Surrogate-model predictions

Task: estimate the ML-predicted r²SCAN+rVV10 result for GaSe(0001) (P6_3/mmc) covered by Au(111) (Fm-3m) (remark: this method failed a lab check: work of separation).
Answer: work of interfacial separation 0.5 J m-2

Q: What does ML-predicted r²SCAN+rVV10 give for Cu3Au(111) in contact with VN(001) (rock salt type) (remark: this method has passed no lab check, and failed one on pairs that react)?
A: The work of separation (WoS) is 1.7 J m-2.